Estimated by a model fitted to DFT

Fm-3m ScSb(100) on Pm-3m CoAl(110) by ML-estimated r2SCAN+rVV10 -> work of interfacial separation 2.11 J m⁻²
Ta$_2$AlC(0001)/Zn(0001) by ML-estimated r2SCAN+rVV10 -> work of interfacial separation 3.45 J m⁻²